Values estimated by a neural network for known or invented materials:

hexagonal As10 Pa3 Rb3 Te4 in P63/m
functional: ML-HSE
electronic part of the relative permittivity (εel): 9.6

Ba2TiO4 in P21/c, Ga on Ti's site
functional: ML-HSE
remark: further charges may be stable
trap level Et − Ev (-1/0): 1.20 eV